Surrogate-model predictions

CsN₃(100) covered by Be(0001); ML-predicted r2SCAN+rVV10 (remark: this method failed a lab check: work of separation); work of separation: 0.6 J/m2
ZnSnP₂(110) covered by Zr₃GeO₈(101); ML-predicted r2SCAN+rVV10; work of separation: 1.4 J/m2
LiCl(100) covered by Mo₂B(001); ML-predicted r2SCAN+rVV10 (remark: this method failed a lab check: work of separation); work of separation: 0.6 J/m2
Ta₆S(001) covered by NbB₂(10-11); ML-predicted r2SCAN+rVV10; work of separation: 3.8 J/m2
PrMg(100) covered by Mo(111); ML-predicted r2SCAN+rVV10; work of separation: 3.3 J/m2
Pd₂B(010) covered by LiTl(110); ML-predicted r2SCAN+rVV10; work of separation: 2 J/m2
Sm₂O₂Te(101) covered by triclinic HfZrO₄(001) [baddeleyite (001)]; ML-predicted r2SCAN+rVV10; work of separation: 1.6 J/m2
RuP₂(101) covered by LaSF(001); ML-predicted r2SCAN+rVV10; work of separation: 1.3 J/m2
P4/mmm NbIr(110) on Fm-3m Ag(110); ML-predicted r2SCAN+rVV10; work of separation: 2.8 J/m2
Na₂O(111) covered by Ti₅Se₄(100); ML-predicted r2SCAN+rVV10 (remark: this method failed a lab check: work of separation); work of separation: 0.2 J/m2
TbAs(100) covered by Pt₃Ge(101); ML-predicted r2SCAN+rVV10; work of separation: 2.2 J/m2
P-6m2 MoC(10-10) on Pnnm CrB4(100); ML-predicted r2SCAN+rVV10; work of separation: 5.5 J/m2
CuAu₃(111) covered by Ru(0001); ML-predicted r2SCAN+rVV10; work of separation: 3.4 J/m2
Pm-3m YMg(110) on R-3 MnTiO3(01-12); ML-predicted r2SCAN+rVV10 (remark: this method failed a lab check: work of separation); work of separation: 2.4 J/m2
Pm-3m TiRu(100) on R-3m RbErO2(10-14); ML-predicted r2SCAN+rVV10 (remark: this method failed a lab check: work of separation); work of separation: 1.7 J/m2
Os(10-11) covered by YRh₂(111); ML-predicted r2SCAN+rVV10; work of separation: 4.4 J/m2
cubic ZnS(110) covered by BeTe(110); ML-predicted r2SCAN+rVV10; work of separation: 1.4 J/m2
Au(100) covered by HfMo₂(110); ML-predicted r2SCAN+rVV10; work of separation: 4.2 J/m2
PbTe(110) covered by tetragonal BaTiO₃(110); ML-predicted r2SCAN+rVV10; work of separation: 0.5 J/m2
ScGe₂(010) covered by Cu₆Sn₅(001); ML-predicted r2SCAN+rVV10; work of separation: 2 J/m2
BaPd(010) covered by LaRu₂(111); ML-predicted r2SCAN+rVV10; work of separation: 1.5 J/m2
ScB₂(0001) covered by ZrNi₃(10-11); ML-predicted r2SCAN+rVV10; work of separation: 5.7 J/m2
Pt(001)/Mg-terminated MgB₂(0001) (aluminium diboride structure); ML-predicted r2SCAN+rVV10 (remark: this method has passed no lab check, and failed one on pairs that react); work of separation: 4.8 J/m2
TaN(11-20) [P-6m2] covered by V₂C(010); ML-predicted r2SCAN+rVV10; work of separation: 5.2 J/m2
cubic CsPbBr₃(110) covered by IrAs₃(110); ML-predicted r2SCAN+rVV10; work of separation: 0.8 J/m2
DyNiSb(110) covered by FeSi(110); ML-predicted r2SCAN+rVV10; work of separation: 3 J/m2
Ba₂OTe(001) covered by Na₂PtO₂(011); ML-predicted r2SCAN+rVV10; work of separation: 0.7 J/m2
Ti₂AlN(0001) covered by SrGa₄(112); ML-predicted r2SCAN+rVV10; work of separation: 3.1 J/m2
Al(100) covered by PrCd(111); ML-predicted r2SCAN+rVV10; work of separation: 1.9 J/m2
Mo₃Si(110) covered by TaGe₂(10-10); ML-predicted r2SCAN+rVV10; work of separation: 4.9 J/m2
La(001)/B-terminated HfB₂(0001) (aluminium diboride structure); ML-predicted r2SCAN+rVV10 (remark: this method has passed no lab check, and failed one on pairs that react); work of separation: 4.4 J/m2
TiN(001) on WO3(010) (monoclinic tungsten trioxide structure); ML-predicted r2SCAN+rVV10 (remark: this method failed a lab check: a work of adhesion's change between two substrates); work of separation: 1.2 J/m2